Values estimated by a neural network for known or invented materials

When As53Si47 glass is calculated with ML-r2SCAN+D3 (remark: a learned potential made the glass), the estimated band gap (tail states excluded) is 1.65 eV.
When 56MgO-39TiO2-5SiO2 glass (mol%) is calculated with ML-HSE06 (remark: a learned potential made the glass), the estimated band gap Eg including band-tail states is 4.37 eV.
When Ge33Si25Se22Te20 glass is calculated with ML-HSE06 (remark: a learned potential made the glass), the estimated band gap (tail states excluded) is 1.62 eV.
We ran ML-r2SCAN+D3 on Ge15Si16Sb9Se60 glass (remark: a learned potential made the glass) and found that its estimated band gap (tail states excluded) is 1.86 eV.
When 58.8SiO2-28.2MgO-13Al2O3 glass (mol%) is calculated with ML-HSE06 (remark: a learned potential made the glass), the estimated band gap Eg including band-tail states is 5.50 eV.
When 72.6SiO2-16.6Al2O3-10.8Y2O3 glass (mol%) is calculated with ML-r2SCAN (remark: a learned potential made the glass), the estimated band gap Eg including band-tail states is 4.66 eV.
When Te52Ge8Se40 glass is calculated with ML-r2SCAN+D3 (remark: a learned potential made the glass), the estimated band gap (tail states excluded) is 1.10 eV.
When Si0.69Ta0.31O1.676N0.319 glass is calculated with ML-r2SCAN (remark: a learned potential made the glass), the estimated band gap Eg including band-tail states is 2.76 eV.
When 49.7SrO-34.7SiO2-15.6Al2O3 glass (mol%) is calculated with ML-r2SCAN (remark: a learned potential made the glass), the estimated band gap Eg including band-tail states is 4.11 eV.
When Si40Ge9Te39Se12 glass is calculated with ML-HSE06 (remark: a learned potential made the glass), the estimated band gap (tail states excluded) is 1.77 eV.
When Ti0.59Si0.29Al0.12O1.716N0.149 glass is calculated with ML-r2SCAN (remark: a learned potential made the glass), the estimated band gap Eg including band-tail states is 2.48 eV.
We ran ML-r2SCAN+D3 on As22Ge11Se40Te27 glass (remark: a learned potential made the glass) and found that its estimated band gap (tail states excluded) is 1.37 eV.
When amorphous Ge17As12S62Te9 is calculated with ML-r2SCAN+D3 (remark: a learned potential made the glass), the estimated band gap (tail states excluded) is 2.03 eV.
When Ga31Se69 glass is calculated with ML-r2SCAN+D3 (remark: a learned potential made the glass), the estimated band gap (tail states excluded) is 1.55 eV.
We ran ML-HSE06 on amorphous Sb13Ge13S74 (remark: a learned potential made the glass) and found that its estimated band gap (tail states excluded) is 2.62 eV.
We ran ML-r2SCAN+D3 on amorphous Sb8Se80Te12 (remark: a learned potential made the glass) and found that its estimated band gap (tail states excluded) is 1.20 eV.